Machine-learning estimates, not calculations

Task: estimate the ML-estimated r2SCAN+rVV10 result for Pnma Ni3B(010) on Pm-3m FeNi3(111).
Answer: work of separation (WoS) 5 J m-2